# ML estimates for known or invented materials (not first-principles results)

- Sb(0001) on SrO-ended SrTiO3(001) (cubic perovskite structure): ML-r2SCAN+rVV10 (remark: this method failed a lab check) min(W_sep, 2γ_metal) 0.365 J m⁻²
- Mo(110) on BaO(001) (rock salt structure): ML-r2SCAN+rVV10 (remark: this method failed a lab check) min(W_sep, 2γ_metal) 1.14 J m⁻²
- platinum (111)/yttrium monosilicide (111): ML-r2SCAN+rVV10 (remark: this method failed a lab check) min(W_sep, 2γ_metal) 4.04 J m⁻²
- Os(0001) on PtCoO2(11−20) (delafossite structure): ML-r2SCAN+rVV10 (remark: this method failed a lab check) min(W_sep, 2γ_metal) 3.08 J m⁻²
- scandium trialuminide (111)/lithium aluminate (100): ML-r2SCAN+rVV10 (remark: this method failed a lab check) min(W_sep, 2γ_metal) 0.55 J m⁻²
- palladium (001)/Mo-terminated trimolybdenum silicide (001): ML-r2SCAN+rVV10 (remark: this method failed a lab check) min(W_sep, 2γ_metal) 4.23 J m⁻²
- titanium aluminide (101)/C-terminated Ti3AlC (111): ML-r2SCAN+rVV10 (remark: this method failed a lab check) min(W_sep, 2γ_metal) 4.10 J m⁻²
- nickel (001)/lanthanum oxyorthosilicate (100): ML-r2SCAN+rVV10 (remark: this method failed a lab check) min(W_sep, 2γ_metal) 1.37 J m⁻²